Estimated by a model fitted to DFT

Calculations on a nearest-neighbor pair of a K interstitial and a missing O atom in wurtzite BeO with ML-predicted HSE06 (remark: shallow levels aren't counted) yield a transition level above valence band (+1/0) of 6.7 eV.